# Values estimated by a neural network for known or invented materials (not first-principles results)

## amorphous As–Te–S (4 at.% As, 79 at.% Te and 17 at.% S)
ML-r2SCAN+rVV10 results
remark: a learned potential made the glass
density: 5.29 g cm⁻³

## amorphous Co75La10Fe6Sc9
ML-r²SCAN results
remark: a learned potential made the glass
density: 7.56 g cm⁻³

## amorphous Sn–Ge–P–Te (7 at.% Sn, 22 at.% Ge, 21 at.% P and 50 at.% Te)
ML-r2SCAN+rVV10 results
remark: a learned potential made the glass
density: 5.15 g cm⁻³

## amorphous Na57Zr29Sr14 oxide
ML-r2SCAN+rVV10 results
remark: a learned potential made the glass
density: 3.89 g cm⁻³